These calculated values have been blurred a little, so none is exact.

For the P-vacancy pair (P_Te–V_Cd) in zinc-blende CdTe (remark: P_Te–v_Cd(+3) can rearrange into a lower defect; P_Te–v_Cd can rearrange into a lower defect; the host may rearrange around P_Te(+1)), we find the approximate HSE06 binding energy (positive if they attract) (Fermi level at the valence band's top) to be about 2.3 eV.
With the approximate HSE06 functional, the binding energy (positive if they attract) (Mg_Ga(-1) + Si_As(-1) + 2 h⁺ → Mg_Ga–Si_As(0)) for the Mg-Si pair (Mg_Ga–Si_As) in zinc-blende GaAs (F-43m, no. 216) works out to -0.05 eV.
Turning to the Al-O pair (Al_C–O_C) in cubic diamond (C), the approximate HSE06 binding energy (positive if they attract) (Fermi level at the conduction band's bottom) amounts to about 2.9 eV.
Next is N on C's site next to N on C's site in 3C-SiC (F-43m), where approximate HSE06 puts the binding energy (positive if they attract) (Fermi level at the valence band's top) at -0.88 eV.
At the approximate HSE06 level, the binding energy (positive if they attract) (Fermi level at mid-gap) for the Mg-vacancy pair (Mg_Ga–V_Ga) in wurtzite GaN (remark: Mg_Ga–v_Ga can rearrange into a lower defect) is about 0.0 eV.
Checked the approximate HSE06 binding energy (positive if they attract) (Fermi level at the host's own trapped hole's level) for Al on Hf's site next to interstitial H in monoclinic HfO2 (P21/c) (remark: the host may rearrange around Al_Hf(+1)) and got about 0.20 eV.
Using approximate HSE06, we find that the binding energy (positive if they attract) (Ta_Hf(+1) + N_i(+3) → Ta_Hf–N_i(+4)) for the Ta-N pair (Ta_Hf–N_i) in monoclinic HfO2 (remark: Ta_Hf–N_i can rearrange into a lower defect; N_i can rearrange into a lower defect) is about -0.1 eV.
Within approximate PBE0, the binding energy (positive if they attract) (N_O(+1) + v_Al(0) → N_O–v_Al(+1)) for the N-vacancy pair (N_O–V_Al) in α-Al2O3 (remark: N_O–v_Al(+1) can rearrange into a lower defect; N_O–v_Al can rearrange into a lower defect; v_Al can rearrange into a lower defect) comes to 4.76 eV.
